Machine-learning estimates.

FHoO (space group #166) was studied in ML-r2SCAN+rVV10, where its Young's modulus (Y) equals 191 GPa.